Estimates for ideal, clean interfaces

Pnma CuSbS2(001) on P4/nmm SnO(001) was studied in ML-predicted r2SCAN+rVV10, where its W_sep equals 0.38 J m⁻².

Within ML-predicted r2SCAN+rVV10, orthorhombic Ca2SiO4(100) covered by orthorhombic ScAlN2(010) [wurtzite (10-10)] is found to have a W_sep of 1.98 J m⁻².

Within ML-predicted r2SCAN+rVV10, tetragonal RbAlF4(001) covered by hexagonal LaCu2(0001) (remark: this method failed a lab check: work of separation) is found to have a W_sep of 0.22 J m⁻².

Fm-3m Rh(100) on Fm-3m SrSe(100) was studied in ML-predicted r2SCAN+rVV10 (remark: this method failed a lab check: work of separation), where its W_sep equals 1.65 J m⁻².

cubic Lu2Ti2O7(100) covered by hexagonal Re(0001) was studied in ML-predicted r2SCAN+rVV10 (remark: this method failed a lab check: work of separation), where its W_sep equals 1.27 J m⁻².

Within ML-predicted r2SCAN+rVV10, rhombohedral CdCl2(0001) covered by hexagonal perovskite Ba5Nb4O15(0001) is found to have a W_sep of 0.28 J m⁻².

cubic LaNi2(111) covered by cubic TbHg(100) was studied in ML-predicted r2SCAN+rVV10, where its W_sep equals 2.73 J m⁻².

monoclinic TaAs2(20-1) covered by CsCl-type VTc(100) was studied in ML-predicted r2SCAN+rVV10, where its W_sep equals 3.61 J m⁻².